Approximate values from a learned model for known or invented materials (not simulated directly)

ML-r2SCAN+rVV10 run on (GeO₂)₀.₆₉(SnO₂)₀.₃₁ glass (remark: a learned potential made the glass) finished: E = 64 GPa
ML-r2SCAN+rVV10 run on As₆Sb₁₄Se₈₀ glass (at.%) (remark: a learned potential made the glass) finished: E = 15 GPa
ML-r2SCAN+rVV10 run on (Ta₂O₅)₀.₆₂₉(B₂O₃)₀.₂₇₆(ZrO₂)₀.₀₉₅ glass (remark: a learned potential made the glass) finished: E = 80 GPa
ML-r2SCAN+rVV10 run on (In₂O₃)₀.₂₉₈(SnO₂)₀.₂₈₄(HfO₂)₀.₂₉₈(Ga₂O₃)₀.₁₂₁ glass (remark: a learned potential made the glass) finished: E = 120 GPa